A fitted model's guesses for materials that may not exist (not first-principles results).

| Crystal | Symmetry | Theory | Remark | top zone-centre optical mode [cm⁻¹] |
|---|---|---|---|---|
| Cd2CuAlO5 | Ima2, #46 | ML-DFT-r2SCAN | without LO-TO splitting | 769 |
| Ba4FeZrO8 | Cmmm, #65 | ML-r²SCAN+U | without LO-TO splitting | 672 |
| Zr2AgSi | P-1, #2 | ML-DFT-r2SCAN | without LO-TO splitting | 337 |
| Nd3Bi5O12 | I-43m, #217 | ML-DFT-r2SCAN | without LO-TO splitting | 629 |
| Gd3TaCdO8 | P-1 | ML-DFT-r2SCAN | without LO-TO splitting | 770 |
| PbY2Si2O8 | Cc | ML-r²SCAN+rVV10 | without LO-TO splitting | 1015 |
| (CH3F)2(Cl2) | C2/m | ML-DFT-r2SCAN | without LO-TO splitting | 3234 |
| ZnF2 | I-42d, #122 | ML-r²SCAN+rVV10 | without LO-TO splitting | 537 |
| Cs9Rb3Nb4O32 | I-42m, #121 | ML-DFT-r2SCAN | without LO-TO splitting | 998 |
| CdAl2Se2Te2 | C2 | ML-DFT-r2SCAN | without LO-TO splitting | 364 |
| V4GaSn | P4/mmm, #123 | ML-DFT-r2SCAN | without LO-TO splitting | 310 |
| CrO3 | Pna2_1, #33 | ML-DFT-r2SCAN | without LO-TO splitting | 1103 |
| HfSnSe4 | P-4m2 | ML-DFT-r2SCAN | without LO-TO splitting | 243 |
| Si2WF8 | Pmm2, #25 | ML-r²SCAN+U | without LO-TO splitting | 872 |
| Mg3VCu3TeO10 | P2_1/c, #14 | ML-DFT-r2SCAN | without LO-TO splitting | 805 |
| TaB2SbO8 | P3m1, #156 | ML-PBE0 | without LO-TO splitting | 1195 |
| CaGa(SO4)2 | P-1, #2 | ML-r²SCAN+U | without LO-TO splitting | 1220 |
| SrV3O8 | P2_1/m, #11 | ML-PBEsol+U | without LO-TO splitting | 1000 |
| Cs6NaGa3Ag2F18 | P2/m | ML-DFT-r2SCAN | without LO-TO splitting | 550 |
| Mg2HgSe3 | Fdd2, #43 | ML-DFT-r2SCAN | without LO-TO splitting | 307 |
| Sr2BC2F | Pnma, #62 | ML-DFT-r2SCAN | without LO-TO splitting | 1727 |
| MnNbAs | P-1, #2 | ML-DFT-r2SCAN | without LO-TO splitting | 288 |
| KCr3Ir2S8 | C2/m | ML-DFT-r2SCAN | without LO-TO splitting | 393 |
| SrSc2Te4 | Pnma, #62 | ML-r²SCAN+rVV10 | without LO-TO splitting | 255 |